Learned estimates of DFT results for real and hypothetical materials

compound & method & remark & E_c − E_F at the interface [eV] \\
\hline
TiGa₃/InGaAs₂(001) stack & ML-r2SCAN with HSE06 band edges & this method failed a lab check & -0.10 \\
CoGa/GaN(0001̄) stack & ML-r2SCAN with HSE06 band edges & this method failed a lab check & 0.68 \\
YPd₃/F-terminated diamond(001) stack & ML-r2SCAN with HSE06 band edges & this method failed a lab check & 0.65 \\
Pd3Pb on AlP(001) & ML-r2SCAN with HSE06 band edges & this method failed a lab check & 0.81 \\